Machine-learning estimates, not calculations

crystal	functional	remark	W_sep [J/m2]
I4/mcm Ta2Si(101) on I4/mmm K2HgO2(001)	ML-r2SCAN+rVV10	this method failed a lab check: work of separation	1.61
tetragonal HfH2(101) covered by delafossite PtCoO2(11-20)	ML-r2SCAN+rVV10	-	3.29
cubic Yb(100) covered by C15 YNi2(100)	ML-r2SCAN+rVV10	-	2.36
Cmcm Fe3Al2Si4(010) on Cmcm ScSi(010)	ML-r2SCAN+rVV10	-	2.71